Rough figures, taken from calculations and perturbed at random.

Approximate HSE06 puts the binding energy E_b (isolated defects minus complex) for neutral pair from neutral constituents for the F_O–Ti_Hf center in polar orthorhombic hafnium oxide (Pca2_1) at 2.2 eV.
The approximate r2SCAN functional places the migration barrier for 3D percolation for interstitial Mg (Mg_i) diffusion in 3C-silicon carbide (F-43m, q = +2) at about 2.67 eV.
For C migration by the vacancy mechanism in ZrN (Fm-3m, rock-salt, on N's site, paired with a vacancy of N), approximate r2SCAN gives the migration barrier for 3D percolation as 4.84 eV.
For Si0.5Ge0.5 on (110) Si with Zn substitution for either Ge or Si at the interface (1.19·10¹⁴ at./cm²) (remark: the alloy is an ordered stand-in), we find the approximate HSE06 dopant energy on the Ge lattice site in the second Si0.5Ge0.5 atomic layer from the interface, relative to the primary interface site to be about 0.09 eV.
Modelling the N_O–Ti_In center in cubic indium oxide with approximate r2SCAN, one finds that the minimum computed energy of the pair at 4.98 Å relative to the pair at its shortest separation (total charge 0) is 0.30 eV.
Note on the Al_Ge–Y_Ge center in quartz-type germanium dioxide (remark: Al_Ge–Y_Ge can rearrange into a lower defect; Y_Ge can rearrange into a lower defect): binding energy E_b (isolated defects minus complex) for Al_Ge (q = -1) + Y_Ge (q = 0) -> (Al_Ge–Y_Ge) (q = -1) with approximate r2SCAN is about 0.2 eV.
The approximate HSE06 (VASP, unrelaxed) change in electron Schottky barrier height for B in a void on the film side of the a-Ti0.33(Si,Ge)0.67/Si0.5Ge0.5 interface (sample 4, site 2, neighbors: 1 Ti) is 0.0 eV.
Within approximate HSE06, the metastable transition level ε(+/2+) measured from the VBM for the Cl_C–N_i center in 4H-silicon carbide (P6_3mc) (remark: Cl_C–N_i(+2) is lower with its parts further apart) comes to about 1.64 eV.
Density functional theory with approximate HSE06 puts the transition level ε(0/+) measured down from the CBM for a Ti_Al center in w-aluminum nitride at about 2.07 eV.
Note on the Lu_Hf–S_O center in monoclinic hafnium oxide (P2_1/c) (remark: a level of Lu_Hf–S_O may be missing): metastable transition level ε(+/2+) measured from the VBM with approximate r2SCAN is about 0.83 eV.
The value we adopt for the approximate HSE06 with spin–orbit coupling VBO (Al0.5Ga0.5As0.0625Sb0.9375 − InAs) of the Al0.5Ga0.5As0.0625Sb0.9375/InAs interface, (001) orientation, at the in-plane lattice constant of InAs is about 0.44 eV.
The approximate PBE0 transition level ε(3-/2-) measured from the VBM for P on Si's site next to Ti on Hf's site in HfSiO4 (I41/amd) is about 6.74 eV.
